{"formula": "CsUO3Cl", "sg": "P21/m", "xc": "ML-r2SCAN + SOC", "r2SCAN gap with SOC [eV]": 1.76}
{"formula": "Tl3BiSc2Te6", "sg": "C2/m, no. 12", "xc": "ML-r2SCAN + SOC", "r2SCAN gap with SOC [eV]": 0.13}
{"formula": "NbIn3Ag3I2Br14", "sg": "P-42c", "xc": "ML-r2SCAN + SOC", "r2SCAN gap with SOC [eV]": 0.58}
{"formula": "BiC3N3H6Ge6", "sg": "P-1", "xc": "ML-r2SCAN + SOC", "r2SCAN gap with SOC [eV]": 1.69}
{"formula": "Co4Cu12Si6Ni3S27", "sg": "Cc", "xc": "ML-r2SCAN + SOC", "r2SCAN gap with SOC [eV]": 0.29}
{"formula": "K5Cl4F", "sg": "I4/mmm, no. 139", "xc": "ML-r2SCAN + SOC", "r2SCAN gap with SOC [eV]": 5.79}
{"formula": "TlBiO2", "sg": "C2/c", "xc": "ML-r2SCAN + SOC", "r2SCAN gap with SOC [eV]": 1.47}
{"formula": "Rb2HgSnBr6", "sg": "P21/c", "xc": "ML-r2SCAN + SOC", "r2SCAN gap with SOC [eV]": 1.00}
{"formula": "Zn3(SO4)2(OH)2", "sg": "P4_32_12, no. 96", "xc": "ML-r2SCAN + SOC", "r2SCAN gap with SOC [eV]": 4.70}
{"formula": "Nd2Tb4O8(O2)", "sg": "Cm, no. 8", "xc": "ML-r2SCAN + SOC", "remark": "4f levels left out", "r2SCAN gap with SOC [eV]": 3.93}
{"formula": "RbMgCoF6", "sg": "I41/acd", "xc": "ML-r2SCAN + SOC", "r2SCAN gap with SOC [eV]": 1.92}
{"formula": "LiMgBAu2F12", "sg": "Amm2, no. 38", "xc": "ML-r2SCAN + SOC", "r2SCAN gap with SOC [eV]": 2.45}
{"formula": "K2LiGaBi2", "sg": "Ibam, no. 72", "xc": "ML-r2SCAN + SOC", "r2SCAN gap with SOC [eV]": 0.04}
{"formula": "KLi2YI6", "sg": "R3, no. 146", "xc": "ML-r2SCAN + SOC", "r2SCAN gap with SOC [eV]": 3.40}
{"formula": "Sc8Po3As2O21", "sg": "I4/mmm, no. 139", "xc": "ML-r2SCAN + SOC", "r2SCAN gap with SOC [eV]": 2.00}
{"formula": "Ba8Zr2TiP5Br7", "sg": "P-1, no. 2", "xc": "ML-r2SCAN + SOC", "r2SCAN gap with SOC [eV]": 0.38}
{"formula": "Sr6CaHf(LaO3)6", "sg": "R-3", "xc": "ML-r2SCAN + SOC", "r2SCAN gap with SOC [eV]": 4.19}
{"formula": "Li2SnSe3", "sg": "P2_1/c, no. 14", "xc": "ML-r2SCAN + SOC", "r2SCAN gap with SOC [eV]": 1.73}
{"formula": "AcMg3PaCr3O16", "sg": "P-1, no. 2", "xc": "ML-r2SCAN + SOC", "r2SCAN gap with SOC [eV]": 2.65}
{"formula": "Ag14Ge2Te9", "sg": "P-1", "xc": "ML-r2SCAN + SOC", "r2SCAN gap with SOC [eV]": 0.32}
{"formula": "CsAgCdTe2", "sg": "I-4m2, no. 119", "xc": "ML-r2SCAN + SOC", "r2SCAN gap with SOC [eV]": 1.24}
{"formula": "KSrAsCl6", "sg": "P312, no. 149", "xc": "ML-r2SCAN + SOC", "r2SCAN gap with SOC [eV]": 3.68}
{"formula": "ordered K0.25Na0.75Cl", "sg": "Cmmm, no. 65", "xc": "ML-r2SCAN + SOC", "r2SCAN gap with SOC [eV]": 5.85}
{"formula": "ordered Mg0.8Zn0.2S", "sg": "P2/m, no. 10", "xc": "ML-r2SCAN + SOC", "r2SCAN gap with SOC [eV]": 2.99}